Y₄RuPt in C2/c, no. 15 was studied in ML-r2SCAN, where its phonon-limited resistivity at 300 K equals 135 μΩ cm.